A fitted model's guesses

At the ML-DFT-r2SCAN level, Mn4V2Cd4S7O8 (space group No. 4) shows a cV(298 K) of 0.465 J/(g K). At the ML-r2SCAN+rVV10 level, Ca2LaGaSe4 (space group No. 10) shows a cV(298 K) of 0.317 J/(g K).